{"compound": "Rb₂KMg₂F₇", "space_group": "No. 139", "method": "ML-r2SCAN", "in-plane (ab) hole effective mass [mₑ]": 6}
{"compound": "CuCoCrO4", "space_group": "P4122", "method": "ML-r2SCAN+U", "in-plane (ab) hole effective mass [mₑ]": 5}
{"compound": "K₃TlAu₆S₅", "space_group": "No. 157", "method": "ML-r2SCAN+rVV10", "in-plane (ab) hole effective mass [mₑ]": 2.3}
{"compound": "Cr2Ru2O11", "space_group": "R-3c", "method": "ML-r2SCAN+U", "in-plane (ab) hole effective mass [mₑ]": 2.2}